According to ML-DFT-r2SCAN, rhombohedral intermetallic Ba2PdPtCu6 (space group R-3m, rhombohedral) has a formation energy of -0.20 eV/atom.
At the ML-r2SCAN with HSE06 band edges level, Si (001) covered by ReB2, with Ge segregation (remark: this method failed a lab check) shows an electron barrier of 0.45 eV.
At the ML-DFT-r2SCAN level, amorphous 42In2O3·30La2O3·28Ga2O3 (remark: a learned potential made the glass) shows a static dielectric constant of 17.5.
At the ML-r2SCAN+rVV10 level, a-Ge19Sb30Se12S39 (remark: a learned potential made the glass) shows a Young's modulus of 23.1 GPa.
At the ML-DFT-HSE06 level, the (0001) surface of CsSmS2 (space group R-3m) (from the bulk band edges) (remark: 4f levels left out) shows an ionization potential of 2.29 eV.
At the ML-r2SCAN with HSE06 band edges level, Fe on the Sr site (Fe(Sr)) in monoclinic strontium orthosilicate (space group P21/c, monoclinic) (remark: further charges may be stable) shows a transition level above valence band (0/-1) of 4.44 eV.
At the ML-r2SCAN+rVV10 level, orthorhombic F5OU (space group Pna21, orthorhombic) shows a formation energy of -3.18 eV/atom.
At the ML-r2SCAN+rVV10 level, orthorhombic manganese gallium sulfide (Mn2GaS10) (space group P21212, orthorhombic) shows an electron effective mass of 2.8 m_e.